A fitted model's guesses for known or invented materials:

formula	space group	method	formation energy with spin-orbit coupling [eV/atom]
Ni4Cu9Zn6V	P4/mmm	ML-r2SCAN	-0.1
PaNa3Ge2Se6	C2/m	ML-r2SCAN	-1.1
Zn6FeRh	Fmmm	ML-r2SCAN	-0.2
ZnPtLa	P-62m	ML-r2SCAN	-0.9
Rb2SnSiSe4	Cm	ML-r2SCAN+rVV10	-1.0
UCr2MnO8	Cmmm	ML-r2SCAN+U	-2.6
Nd6TeSe12	R-3	ML-r2SCAN	-1.8
Sr2CuPaS5	Cmc21	ML-r2SCAN+rVV10	-1.9
Au14Bi2AlU2Sr4	Cc	ML-r2SCAN	-0.6
Al4SrRh5	C2/m	ML-r2SCAN	-0.9
Ir2ScTbLa3	P2/m	ML-r2SCAN	-0.6
Zn2GaRh5Ca2	P4/mbm	ML-r2SCAN	-0.5